Machine-learning estimates, not calculations

crystal  space group  system  method  remark  result
quartz-type GeO2  -  C_O substitutional defect and the H_i defect side by side  ML-HSE06  -  binding energy with the Fermi level at mid-gap 1.18 eV
diamond-cubic Ge  -  sulfur replacing a germanium atom beside phosphorus in place of one germanium atom  ML-HSE06  -  binding energy of the -1 complex 0.94 eV
wurtzite GaN  -  complex of substitutional Nb on the Ga sublattice and a N vacancy  ML-estimated HSE06  shallow levels aren't counted  position of the +3/+2 level above the VBM 1.21 eV
zinc-blende GaAs  F-43m  interstitial Li beside a S atom occupying an As site  ML-estimated HSE06  -  binding energy (positive if they attract) (Fermi level at mid-gap) -0.44 eV
GaP  -  interstitial As in charge state +3, zinc-blende  surrogate r2SCAN  -  rate-limiting migration barrier 1.47 eV
MgO  Fm-3m  Zr occupying one Mg site next to Ti on the Mg sublattice  ML-HSE06  shallow levels aren't counted  +3/+2 thermodynamic level (from VBM) 3.91 eV
InGaZnO4  P2/m  nearest-neighbour configuration of a single O vacancy and a single Lu atom replacing In, an ordered alloy  ML-predicted HSE06  -  complex binding energy, Lu_In(0) + v_O(0) → Lu_In–v_O(0) -0.24 eV
HfZrO4  Pc  Ti on the Zr site beside an As_Hf substitution, an ordered alloy  ML-estimated HSE06  -  binding energy with the Fermi level at mid-gap 0.3 eV
Si-I  -  substitutional O on the Si sublattice next to interstitial K  estimated HSE06  shallow levels aren't counted  ε(+1/0) referenced to the valence band edge 0.65 eV
TiO2  P42/mnm  interstitial Zr diffusion, rutile, charge +2  surrogate r2SCAN  -  diffusion barrier 1.71 eV
α-quartz SiO2  -  Fe on the Si sublattice next to the As-on-Si substitution  surrogate HSE06  -  fixed-charge binding energy (q = 0) 1.34 eV
2H-WSe2  P63/mmc  nearest-neighbor pair of a Li atom at an interstitial site and interstitial Co  ML-estimated HSE06  shallow levels aren't counted  transition level above valence band (+1/0) 1.36 eV
bixbyite In2O3  Ia-3  S occupying one O site in the first coordination shell of the In monovacancy  ML-predicted HSE06  shallow levels aren't counted  energy of the +5/+3 transition below the conduction band bottom 1.2 eV
bixbyite Sc2O3  -  F_i-Ni_i complex  ML-HSE06  -  complex binding energy with E_F at mid-gap 0.57 eV
θ-Al2O3  -  N on O's site next to interstitial F  estimated HSE06  shallow levels aren't counted  position of the +2/+1 level above the VBM 1.4 eV
Cu2O  -  mobile interstitial W with charge +6, cuprite  surrogate HSE06  -  activation energy for migration 1.58 eV
bulk hexagonal BN  -  substitutional Lu on the B site directly beside substitutional Ag on the B site  ML-HSE06  -  pair binding energy (Ag_B(0) + Lu_B(0) → Ag_B–Lu_B(0)) 1.71 eV
β-Si3N4  -  nearest-neighbor pair of a Zr atom occupying a Si site and an Al atom occupying a Si site  ML-predicted HSE06  -  binding energy of the neutral pair 0.07 eV
LaAlO3  R-3c  N(i) in the -1 charge state, rhombohedral  estimated r2SCAN  -  rate-limiting migration barrier 1.36 eV
wurtzite ZnO  -  P_O-V_Zn pair  ML-HSE06  shallow levels aren't counted  +5/+3 transition level relative to the CBM (downward) 2.04 eV
InP  F-43m  interstitial W diffusion, zinc-blende, charge +1  surrogate r2SCAN  -  kinetic barrier to long-range diffusion 1.06 eV
hexagonal La2O3  P-3m1  S_O-V_O complex  ML-estimated HSE06  shallow levels aren't counted  +1/0 ionization level above the VBM 4.31 eV
ZrO2  P42/nmc  S migration by the vacancy mechanism, tetragonal, on O's site, paired with a vacancy of O, charge 0  estimated r2SCAN  -  migration barrier 2.53 eV
CaF2  Fm-3m  substitutional Ta on the Ca sublattice diffusing with a Ca vacancy in the +1 charge state, fluorite-type  ML-r2SCAN  -  migration barrier 3.06 eV
bixbyite Y2O3  -  Zn replacing an Y atom beside P substituting for Y  ML-HSE06  shallow levels aren't counted  transition level for +1/-1 relative to the VBM 3.95 eV
C  Fd-3m  interstitial C next to interstitial F  surrogate HSE06  -  defect-pair binding energy for C_i(0) + F_i(-1) → C_i–F_i(-1) 1.61 eV
monoclinic HfO2  P21/c  N_O-V_O pair  surrogate HSE06  shallow levels aren't counted  transition level above valence band (0/-1) 4.38 eV
β-Ga2O3  -  F on O's site next to interstitial N  surrogate HSE06  -  binding energy of the +3 complex -0.87 eV
LiTaO3  R3c  Ni migration by the interstitial mechanism, rhombohedral, charge +3  ML-r2SCAN  -  long-range migration barrier 2.14 eV
ZrSiO4  I41/amd  sulfur migration by the interstitial mechanism, zircon-type, charge -2  ML-estimated r2SCAN  -  hopping barrier for long-range diffusion 0.36 eV
InGaAs2  -  Al in interstitial configuration in charge state +1, ordered zinc-blende  surrogate HSE06  -  migration barrier 0.94 eV
4H-SiC  -  V_Si-Cr_i pair  ML-estimated HSE06  shallow levels aren't counted  position of the +1/0 level above the VBM 0.91 eV